Estimated by a model fitted to DFT

wurtzite AlN, In on Al's site next to Y on Al's site by surrogate HSE06 (remark: shallow levels aren't counted) => depth of the +1/0 level below the CBM 5.47 eV
monoclinic HfO2, pair made of Mo at the Hf position and vanadium at an interstitial site by surrogate HSE06 (remark: shallow levels aren't counted) => donor ionization energy (+1/0) 1.84 eV